{"formula": "tetragonal Pt5 W1 Zn1", "sg": "P4/mmm, tetragonal", "xc": "ML-r2SCAN", "highest plasma frequency [eV]": 3.88}
{"formula": "tetragonal Mn4 Nb3 Rh1", "sg": "P4/mmm, tetragonal", "xc": "ML-r2SCAN", "highest plasma frequency [eV]": 4.01}
{"formula": "orthorhombic Cu7 Sr2 Zn2", "sg": "Imm2, orthorhombic", "xc": "ML-r2SCAN", "highest plasma frequency [eV]": 5.61}
{"formula": "Y5PtGa2", "sg": "I4/mcm", "xc": "ML-r2SCAN", "highest plasma frequency [eV]": 2.00}
{"formula": "MgPdIr", "sg": "P63/mmc", "xc": "ML-r2SCAN", "highest plasma frequency [eV]": 5.74}
{"formula": "tetragonal Mg1 Mn2 Ni1", "sg": "I-4m2, tetragonal", "xc": "ML-r2SCAN", "highest plasma frequency [eV]": 3.44}
{"formula": "monoclinic Ga6 Ir5 La6 Ni3 Zr1", "sg": "C2/m, monoclinic", "xc": "ML-r2SCAN", "highest plasma frequency [eV]": 3.18}
{"formula": "tetragonal Ga2 Ta5 W1", "sg": "P-4m2, tetragonal", "xc": "ML-r2SCAN", "highest plasma frequency [eV]": 3.74}
{"formula": "tetragonal Be1 Ca1 Ge1 Ir2", "sg": "I4mm, tetragonal", "xc": "ML-r2SCAN", "highest plasma frequency [eV]": 2.93}
{"formula": "rhombohedral Bi1 Sb2 Te4", "sg": "R-3m, rhombohedral", "xc": "ML-r2SCAN", "highest plasma frequency [eV]": 4.92}
{"formula": "triclinic Mn9 P1 Rh2", "sg": "P-1, triclinic", "xc": "ML-r2SCAN", "highest plasma frequency [eV]": 2.10}
{"formula": "tetragonal Al7 Co6 Sr7", "sg": "P42/mmc, tetragonal", "xc": "ML-r2SCAN", "highest plasma frequency [eV]": 1.83}
{"formula": "tetragonal La2 Sc1 Tm1 Zn1", "sg": "P4mm, tetragonal", "xc": "ML-r2SCAN", "highest plasma frequency [eV]": 3.44}
{"formula": "rhombohedral Al3 Mn8 Ni1", "sg": "R3m, rhombohedral", "xc": "ML-r2SCAN", "highest plasma frequency [eV]": 1.86}
{"formula": "tetragonal Ni6 Ta1 Y1", "sg": "P4/mmm, tetragonal", "xc": "ML-r2SCAN", "highest plasma frequency [eV]": 2.58}
{"formula": "hexagonal Bi1 Ca16 Pt7 Si16", "sg": "P63mc, hexagonal", "xc": "ML-r2SCAN", "highest plasma frequency [eV]": 2.59}
{"formula": "tetragonal Ba1 Mg1 Pt2", "sg": "I-4m2, tetragonal", "xc": "ML-r2SCAN", "highest plasma frequency [eV]": 3.55}
{"formula": "monoclinic Au2 Cu5", "sg": "C2/c, monoclinic", "xc": "ML-r2SCAN", "highest plasma frequency [eV]": 7.48}
{"formula": "Mg2Au7Zn12", "sg": "P-3", "xc": "ML-r2SCAN", "highest plasma frequency [eV]": 6.38}
{"formula": "YPt2CoSn", "sg": "P4/nmm", "xc": "ML-r2SCAN", "highest plasma frequency [eV]": 3.57}
{"formula": "ScV4N2S", "sg": "P-6m2", "xc": "ML-r2SCAN", "highest plasma frequency [eV]": 2.79}
{"formula": "orthorhombic Nb1 Pt1 Si1", "sg": "Pnma, orthorhombic", "xc": "ML-r2SCAN", "highest plasma frequency [eV]": 3.18}
{"formula": "orthorhombic Cr1 La2 Pt1", "sg": "Amm2, orthorhombic", "xc": "ML-r2SCAN", "highest plasma frequency [eV]": 3.14}
{"formula": "rhombohedral Pd5 Sn1", "sg": "R32, rhombohedral", "xc": "ML-r2SCAN", "highest plasma frequency [eV]": 4.70}